Values estimated by a neural network for possibly hypothetical materials.

ML-r²SCAN+rVV10 run on (NH4)2(HSO4)(H2NbO4) (P21) finished: V/N = 8.90 Å³/atom